Estimates from a network trained on simulations for possibly hypothetical materials (not simulated directly):

[ML-r2SCAN] a-Fe–Sb–Te–Se (24 at.% Fe, 7 at.% Sb, 7 at.% Te and 62 at.% Se) (remark: a learned potential made the glass): static dielectric constant = 17
[ML-r2SCAN] amorphous lanthanum aluminum bismuth oxide (La0.53Al0.26Bi0.21O1.5) (remark: a learned potential made the glass): static dielectric constant = 21
[ML-r2SCAN] a-Ge–Sb–Te–S (15 at.% Ge, 19 at.% Sb, 31 at.% Te and 35 at.% S) (remark: a learned potential made the glass): static dielectric constant = 20
[ML-r2SCAN] a-P–Se (15 at.% P and 85 at.% Se) (remark: a learned potential made the glass): static dielectric constant = 9
[ML-r2SCAN] a-AlTaOx (Al:Ta = 56:44) (remark: a learned potential made the glass): static dielectric constant = 12
[ML-r2SCAN] amorphous lanthanum phosphorus oxide (P/(La+P) = 0.07) (remark: a learned potential made the glass): static dielectric constant = 25
[ML-r2SCAN] a-Ge–As–Se (24 at.% Ge, 28 at.% As and 48 at.% Se) (remark: a learned potential made the glass): static dielectric constant = 11
[ML-r2SCAN] a-Hf-Ta-O-N (cation ratio Hf:Ta = 52:48, N/(N+O) = 0.21) (remark: a learned potential made the glass): static dielectric constant = 22
[ML-r2SCAN] a-TeGeBaOx (Te:Ge:Ba = 41:34:25) (remark: a learned potential made the glass): static dielectric constant = 13
[ML-r2SCAN] a-Ir–Si–C (26 at.% Ir, 40 at.% Si and 34 at.% C, mass density 2.856 g cm⁻³) (remark: a learned potential made the glass): static dielectric constant = 16
[ML-r2SCAN] amorphous bismuth scandium oxide (Bi0.87Sc0.13O1.5) (remark: a learned potential made the glass): static dielectric constant = 25
[ML-r2SCAN] a-Al-B-Ta-O-N (cation ratio Al:B:Ta = 45:31:24, N/(N+O) = 0.16) (remark: a learned potential made the glass): static dielectric constant = 10
[ML-r2SCAN] a-ZnWSiGeOx (Zn:W:Si:Ge = 63:16:15:6) (remark: a learned potential made the glass): static dielectric constant = 11
[ML-r2SCAN] amorphous Ca46B24Zr16Al14 oxide (remark: a learned potential made the glass): static dielectric constant = 12
[ML-r2SCAN] amorphous Ga48Zn28Ge24 oxide (remark: a learned potential made the glass): static dielectric constant = 11
[ML-r2SCAN] amorphous Hf78Ta22 oxide (remark: a learned potential made the glass): static dielectric constant = 19
[ML-r2SCAN] a-Ti–Te–Se–S (28 at.% Ti, 45 at.% Te, 16 at.% Se and 11 at.% S) (remark: a learned potential made the glass): static dielectric constant = 25
[ML-r2SCAN] a-TaGeTiZrOx (Ta:Ge:Ti:Zr = 48:23:19:10) (remark: a learned potential made the glass): static dielectric constant = 16
[ML-r2SCAN] a-Ge–Te–Se (9 at.% Ge, 8 at.% Te and 83 at.% Se) (remark: a learned potential made the glass): static dielectric constant = 10
[ML-r2SCAN] a-LaHfOx (La:Hf = 74:26) (remark: a learned potential made the glass): static dielectric constant = 25
[ML-r2SCAN] a-InAlSnOx (In:Al:Sn = 69:17:14) (remark: a learned potential made the glass): static dielectric constant = 15
[ML-r2SCAN] amorphous aluminum tantalum oxide (Ta/(Al+Ta) = 0.15) (remark: a learned potential made the glass): static dielectric constant = 10
[ML-r2SCAN] amorphous Sb73Ga20Ge7 oxide (remark: a learned potential made the glass): static dielectric constant = 14
[ML-r2SCAN] amorphous B79S21 at 2.467 g/cm³ (remark: a learned potential made the glass): static dielectric constant = 16
[ML-r2SCAN] amorphous Si50In46B4 oxide (remark: a learned potential made the glass): static dielectric constant = 9
[ML-r2SCAN] amorphous As28Zr5Se58Te9 (remark: a learned potential made the glass): static dielectric constant = 13
[ML-r2SCAN] a-AlBiPbOx (Al:Bi:Pb = 43:29:28) (remark: a learned potential made the glass): static dielectric constant = 16
[ML-r2SCAN] a-LuYGeOx (Lu:Y:Ge = 42:29:29) (remark: a learned potential made the glass): static dielectric constant = 14
[ML-r2SCAN] amorphous Ta38Hf25Ba25Ti12 oxide (remark: a learned potential made the glass): static dielectric constant = 17
[ML-r2SCAN] amorphous Al56Ni44 oxide (remark: a learned potential made the glass): static dielectric constant = 10
[ML-r2SCAN] a-Zr-Ti-P-O-N (cation ratio Zr:Ti:P = 40:38:22, N/(N+O) = 0.27) (remark: a learned potential made the glass): static dielectric constant = 22
[ML-r2SCAN] amorphous titanium boron oxide (B/(Ti+B) = 0.22) (remark: a learned potential made the glass): static dielectric constant = 23